non-crystalline 57.3SiO2·29.2MgO·4.2B2O3·9.4TiO2; ML-r2SCAN with HSE06's shift (remark: a learned potential made the glass; this method failed a lab check); predicted optical gap E_opt from Tauc extrapolation: 4.56 eV
a-Ga82In7As11; ML-r2SCAN with HSE06's shift (remark: a learned potential made the glass; this method failed a lab check); predicted optical gap E_opt from Tauc extrapolation: 0.91 eV
amorphous Zr66Ta28Si6 oxide; ML-r2SCAN with HSE06's shift (remark: a learned potential made the glass; this method failed a lab check); predicted optical gap E_opt from Tauc extrapolation: 4.91 eV
non-crystalline Si0.95Zn0.05O0.78N0.78; ML-r2SCAN with HSE06's shift (remark: a learned potential made the glass; this method failed a lab check); predicted optical gap E_opt from Tauc extrapolation: 4.86 eV
non-crystalline Ga7Ge26Si25Te42; ML-r2SCAN with HSE06's shift (remark: a learned potential made the glass; this method failed a lab check); predicted optical gap E_opt from Tauc extrapolation: 0.71 eV
amorphous Co62Al28Ti10 oxide; ML-r2SCAN with HSE06's shift (remark: a learned potential made the glass; this method failed a lab check); predicted optical gap E_opt from Tauc extrapolation: 3.93 eV
amorphous Si30Ge11Ga59; ML-r2SCAN with HSE06's shift (remark: a learned potential made the glass; this method failed a lab check); predicted optical gap E_opt from Tauc extrapolation: 1.02 eV
non-crystalline Zn0.66Si0.34O0.536N0.536; ML-r2SCAN with HSE06's shift (remark: a learned potential made the glass; this method failed a lab check); predicted optical gap E_opt from Tauc extrapolation: 2.92 eV
non-crystalline 66ZrO2·19ZnO·15MgO; ML-r2SCAN with HSE06's shift (remark: a learned potential made the glass; this method failed a lab check); predicted optical gap E_opt from Tauc extrapolation: 5.12 eV
amorphous Al30Ge28In22Si20 oxide; ML-r2SCAN with HSE06's shift (remark: a learned potential made the glass; this method failed a lab check); predicted optical gap E_opt from Tauc extrapolation: 4.02 eV
amorphous Si38Sr32Zr30 oxide; ML-r2SCAN with HSE06's shift (remark: a learned potential made the glass; this method failed a lab check); predicted optical gap E_opt from Tauc extrapolation: 5.63 eV
amorphous Al64Hf26Si10 oxide; ML-r2SCAN with HSE06's shift (remark: a learned potential made the glass; this method failed a lab check); predicted optical gap E_opt from Tauc extrapolation: 5.96 eV
amorphous Al96Si4 oxynitride with 28% N; ML-r2SCAN with HSE06's shift (remark: a learned potential made the glass; this method failed a lab check); predicted optical gap E_opt from Tauc extrapolation: 4.66 eV
non-crystalline Zr0.48Y0.31La0.21O0.781N0.639; ML-r2SCAN with HSE06's shift (remark: a learned potential made the glass; this method failed a lab check); predicted optical gap E_opt from Tauc extrapolation: 3.11 eV
non-crystalline 31.2Ta2O5·28.8Al2O3·40SiO2; ML-r2SCAN with HSE06's shift (remark: a learned potential made the glass; this method failed a lab check); predicted optical gap E_opt from Tauc extrapolation: 5.03 eV
amorphous Si74Ca20Hf6 oxide; ML-r2SCAN with HSE06's shift (remark: a learned potential made the glass; this method failed a lab check); predicted optical gap E_opt from Tauc extrapolation: 6.57 eV